Surrogate-model predictions

Compound & Symmetry & Case & Functional & Remark & Result \\
\hline
monoclinic HfO2 & - & Mo at a site normally held by Hf paired with interstitial C at nearest-neighbour distance & estimated HSE06 & shallow levels aren't counted & ε(-2/-3) − E_V 4.95 eV \\
diamond cubic Si & - & Mn_i-Na_i complex & ML-estimated HSE06 & - & stabilization energy of the pair in Mn_i(+1) + Na_i(+1) → Mn_i–Na_i(+2) -0.05 eV \\
SiC & P63mc & Ru migration by the interstitial mechanism, 4H, charge +1 & estimated HSE06 & - & migration barrier 2.09 eV \\
α-Al2O3 & - & Cl substituting for O paired with B occupying one Al site at nearest-neighbour distance & surrogate HSE06 & shallow levels aren't counted & thermodynamic +1/-1 level above the valence band 6.68 eV \\
monoclinic ZrO2 & - & one N atom in place of a host O atom immediately neighbouring the Ba-on-Zr substitution & ML-HSE06 & shallow levels aren't counted & energy of the -1/-3 transition below the conduction band bottom 2.34 eV \\
HfZrO4 & Pc & Zn at a site normally held by Hf immediately neighbouring the Cu_i defect, an ordered alloy & ML-HSE06 & - & neutral binding energy 6.75 eV \\
wurtzite GaN & - & arsenic atom occupying a gallium site paired with an oxygen interstitial & ML-estimated HSE06 & - & binding energy of the complex formed via As_Ga(+2) + O_i(0) → As_Ga–O_i(+2) 0.25 eV \\